Rough figures, taken from calculations and perturbed at random

| crystal | system | functional | remark | binding energy E$_b$ (neutral defects, positive means attraction) [eV] |
|---|---|---|---|---|
| ferroelectric orthorhombic HfO$_2$ | Zr–vacancy complex (Zr$_\text{Hf}$–V$_\text{Hf}$) | approximate HSE06 hybrid DFT | Zr_Hf–v_Hf(0) has rearranged away from the named sites; the host may rearrange around Zr_Hf–v_Hf(0); Zr_Hf–v_Hf can rearrange into a lower defect; v_Hf(0) can rearrange into a lower defect; the host may rearrange around v_Hf(0); v_Hf can rearrange into a lower defect | -0.06 |